ML-r2SCAN+U gives C1 F1 K3 O3 in R-3c an electron band mass of 0.6 m_0.